Machine-learning estimates, not calculations

P63/mmc Be(10-10) on Fm-3m Pt(100) | estimated r2SCAN+rVV10 | separation work 5.41 J m-2
monoclinic BiVO₄(111̄)/trigonal ZrSe₂(0001) | estimated r2SCAN+rVV10 | separation work 0.31 J m-2
orthorhombic PtSi(101)/monoclinic NbAs₂(001) | estimated r2SCAN+rVV10 | separation work 2.8 J m-2
P-62m Pd2Si(0001) on Pm-3m ZrRu(100) | estimated r2SCAN+rVV10 | separation work 4.18 J m-2
TaN(112̄0) (P6̄m2)/cubic Mo(100) | estimated r2SCAN+rVV10 | separation work 4.38 J m-2
Ce(111) on a CdF₂(110) substrate | estimated r2SCAN+rVV10 (remark: this method failed a lab check: a work of adhesion's change between two substrates) | ideal work of separation (W_sep) 3 J m-2
tetragonal Ba₃TiS₅(001)/orthorhombic SrZrO₃(010) | estimated r2SCAN+rVV10 | separation work 0.99 J m-2
hexagonal Ru(101̄0)/rhombohedral NaInS₂(101̄4) | estimated r2SCAN+rVV10 (remark: this method failed a lab check: work of separation) | separation work 1.91 J m-2